ML estimates for possibly hypothetical materials (not simulated directly)

Formula	Symmetry	Case	Method	Result
TlInMg₁₄ (100)	P4/mmm, tetragonal	-	ML-RPBE	RPBE adsorption energy of OH -1.62 eV
filled skutterudite Fe₄NdP₁₂ (110)	-	-	ML-RPBE	RPBE adsorption energy of CO -1.53 eV
AlCo₄CuSe₈ (331)	F4̄3m, cubic	-	an ML model of the study of adsorption in HSE06+D4 (starting from r²SCAN's structures)	ΔE_ads of H (HSE06-D4) -0.29 eV
BeH₂ (101)	I4/mmm, tetragonal	-	ML-RPBE	H adsorption energy (RPBE) 1.07 eV
Ru₃Zn₁₇Zr₂ThY₂ (140)	Amm2, orthorhombic	-	ML-RPBE	H adsorption energy (RPBE) -0.63 eV
NbBiBaKO₆ (001)	P2/m, monoclinic	-	ML-r²SCAN	r²SCAN adsorption energy of H -1.36 eV
Fe₆Zr₂La₅Ge (001)	P4mm, tetragonal	-	an ML model of the study of adsorption in HSE06+D4 (starting from r²SCAN's structures)	ΔE_ads of H (HSE06-D4) -0.75 eV
WSi₂ (102)	Pnma, orthorhombic	-	an ML model of the study of adsorption in HSE06+D4 (starting from r²SCAN's structures)	E_ads of OH (HSE06+D4) -1.04 eV
Al₂MgSc (101)	P4/mmm, tetragonal	-	ML-r²SCAN	DFT-r2SCAN NH₃ adsorption energy -1.01 eV
Sr₄Hf₁₁ (001)	P4₂/mnm, tetragonal	-	ML-r²SCAN	r²SCAN adsorption energy of F -3.00 eV
Hf₃As (111̄)	C2/c, monoclinic	-	ML-r²SCAN	r²SCAN adsorption energy of O -3.66 eV
Hg₂MgS₃ (010)	Imm2, orthorhombic	-	an ML model of the study of adsorption in HSE06+D4 (starting from r²SCAN+rVV10's structures)	ΔE_ads of O (HSE06-D4) 2.37 eV
CaSrBN₂I (112̄3)	R3m, rhombohedral	-	an ML model of the study of adsorption in HSE06+D4 (starting from r²SCAN+rVV10's structures)	ΔE_ads of S (HSE06-D4) -0.78 eV
TbTiVN4	P4/nmm	(104) surface	ML-RPBE	H adsorption energy (RPBE) -0.86 eV
GaZnFeZr (110)	F4̄3m, cubic	-	ML-RPBE	RPBE adsorption energy of CH₃ 0.33 eV
Au₈Ru₃Co₉Lu₂ (110)	P2, monoclinic	-	an ML model of the study of adsorption in HSE06+D4 (starting from r²SCAN's structures)	E_ads of CO (HSE06+D4) -1.97 eV